Estimated by a model fitted to DFT

formula  space group  case  functional  remark  result
GaP  -  Se–Zn complex (Se_P–Zn_Ga)  ML-estimated DFT-HSE06  -  complex binding energy (positive = bound) for Fermi energy at the valence band edge 0.59 eV
CdTe  -  N–H complex (N_Te–H_i)  surrogate DFT-HSE06  -  complex binding energy (positive = bound) for N_Te[-] + H_i[+] -> (N_Te–H_i)[0] 1.75 eV
4H-SiC  -  Al–Fe complex (Al_Si–Fe_i)  ML-estimated DFT-HSE06  shallow levels aren't counted  donor level (0/+) below Ec 2.18 eV
anatase (TiO2)  -  vacancy–Co complex (V_Ti–Co_i)  ML-predicted DFT-HSE06  -  complex binding energy (positive = bound) for neutral defects 4.32 eV
baddeleyite-type HfO2  -  Si–Li complex (Si_Hf–Li_i)  surrogate DFT-HSE06  -  complex binding energy (positive = bound) for Fermi energy at mid-gap 0.9 eV
wurtzite AlN  P63mc  P on Al's site next to interstitial Al  ML-predicted DFT-HSE06  shallow levels aren't counted  triple acceptor level (3-/2-) above Ev 5.52 eV
α-quartz SiO2  -  Ba–Se complex (Ba_Si–Se_O)  estimated DFT-HSE06  -  complex binding energy (positive = bound) for Ba_Si[-] + Se_O[0] -> (Ba_Si–Se_O)[-] 2.52 eV
Pt  -  interstitial H (H_i) diffusion  ML-predicted DFT-r2SCAN  -  migration barrier 0.61 eV
InP  -  Zn–Zr complex (Zn_In–Zr_In)  ML-predicted DFT-HSE06  -  complex binding energy (positive = bound) for Zn_In[-] + Zr_In[+] -> (Zn_In–Zr_In)[0] 0.29 eV
MgO  -  diffusion of the Cl_O-V_O complex, q=+1  surrogate DFT-HSE06  -  migration barrier 4.66 eV
monoclinic InGaZnO4  P2/m, monoclinic  Al–Cd complex (Al_In–Cd_Zn), an ordered alloy  surrogate DFT-HSE06  -  complex binding energy (positive = bound) for Al_In[0] + Cd_Zn[+] -> (Al_In–Cd_Zn)[+] 0.18 eV
alpha-Al2O3  R-3c  Sc on Al's site next to Se on O's site  surrogate DFT-HSE06  -  complex binding energy (positive = bound) for Sc_Al[0] + Se_O[+] -> (Sc_Al–Se_O)[+] 0.37 eV
diamond cubic Si  Fd-3m  Cl on Si's site next to interstitial Li  ML-DFT-HSE06  shallow levels aren't counted  acceptor level (-/0) above Ev 1.09 eV
rutile GeO2  -  Y–Ni complex (Y_Ge–Ni_i)  ML-estimated DFT-HSE06  shallow levels aren't counted  acceptor level (-/0) above Ev 3.41 eV
Ge  -  Li–Li complex (Li_i–Li_i)  estimated DFT-HSE06  -  complex binding energy (positive = bound) for Li_i[+] + Li_i[+] + 2 e⁻ -> (Li_i–Li_i)[0] 0 eV
bixbyite In2O3  Ia-3  Br on O's site next to Sn on In's site  ML-predicted DFT-HSE06  -  complex binding energy (positive = bound) for Br_O[+] + Sn_In[+] -> (Br_O–Sn_In)[2+] -0.59 eV
SnO2  P42/mnm  Si migration by the interstitial mechanism, rutile, charge +2  ML-predicted DFT-HSE06  -  migration barrier 1.11 eV
BN  F-43m  Be on B's site next to Sb on B's site  ML-estimated DFT-HSE06  -  complex binding energy (positive = bound) for Fermi energy at the valence band edge 1.48 eV
GaN  -  Ni–Zn complex (Ni_Ga–Zn_Ga)  ML-predicted DFT-HSE06  -  complex binding energy (positive = bound) for Ni_Ga[0] + Zn_Ga[-] -> (Ni_Ga–Zn_Ga)[-] 0.15 eV
zircon-type HfSiO4  -  interstitial P (P_i) diffusion, q=+1  ML-estimated DFT-r2SCAN  -  migration barrier 1.22 eV
cubic Sc2O3  Ia-3  Al on Sc's site next to a vacancy of Sc  ML-estimated DFT-HSE06  shallow levels aren't counted  transition level (3-/0) above Ev 1.85 eV
α-CaF2  -  O–Ti complex (O_F–Ti_Ca)  ML-DFT-HSE06  shallow levels aren't counted  triple donor level (2+/3+) above Ev 1.21 eV
GaSb  -  diffusion of the Ti_Ga-V_Ga complex, q=+1  surrogate DFT-HSE06  -  migration barrier 1.83 eV
zinc-blende AlAs  F-43m  K on Al's site next to Si on Al's site  ML-predicted DFT-HSE06  shallow levels aren't counted  acceptor level (-/0) above Ev 0.8 eV
GaAs  -  C–Se complex (C_Ga–Se_As)  estimated DFT-HSE06  -  complex binding energy (positive = bound) for C_Ga[+] + Se_As[+] -> (C_Ga–Se_As)[2+] -0.41 eV
HfZrO4  Pc  Ca on Zr's site next to Fe on Hf's site, an ordered alloy  estimated DFT-HSE06  -  complex binding energy (positive = bound) for Ca_Zr[2-] + Fe_Hf[3-] -> (Ca_Zr–Fe_Hf)[5-] -0.71 eV
ZnSe  -  diffusion of the Cu_Zn-V_Zn complex, q=-3  surrogate DFT-r2SCAN  -  migration barrier 1.32 eV
cuprite Cu2O  -  interstitial Sc (Sc_i) diffusion, q=+1  estimated DFT-HSE06  -  migration barrier 0.7 eV
cubic C  Fd-3m, cubic  Ge–In complex (Ge_C–In_C)  surrogate DFT-HSE06  -  complex binding energy (positive = bound) for Fermi energy at the valence band edge 0.86 eV
monoclinic ZrO2  -  interstitial Al (Al_i) diffusion, q=+3  ML-estimated DFT-HSE06  -  migration barrier 2.25 eV
zinc-blende BAs  -  interstitial Mo (Mo_i) diffusion, q=+1  estimated DFT-r2SCAN  -  migration barrier 2.62 eV
2H-MoS2  -  W–Zn complex (W_Mo–Zn_Mo)  ML-DFT-HSE06  shallow levels aren't counted  acceptor level (-/0) below Ec 1.19 eV